orthorhombic TlAgCd2S4 (thallium silver cadmium sulfide) (space group P222_1) | ML-r²SCAN | m_h* along c: 1.38 m0
rhombohedral LiMn3FeO8 (lithium manganese iron oxide) (space group R3m) | ML-r2SCAN+U | m_h* along c: 5.1 m0
monoclinic CsYV2Se7 (cesium yttrium vanadium selenide) (space group P2/c) | ML-r2SCAN+U | m_h* along c: 2.61 m0
rhombohedral Sb7Se10 (space group R32) | ML-r2SCAN+rVV10 | m_h* along c: 1.20 m0
orthorhombic PbKPSe4 (space group Pnma) | ML-r2SCAN+rVV10 | m_h* along c: 2.49 m0
SrTb2Te4 (space group Pnma) | ML-r2SCAN+rVV10 | m_h* along c: 0.80 m0
trigonal Ru8Zn2U3Dy2O22 (space group P3) | ML-r2SCAN+U | m_h* along c: 7.8 m0
orthorhombic ordered SrSe0.5S0.5 (space group Ibam) | ML-r2SCAN+rVV10 | m_h* along c: 0.92 m0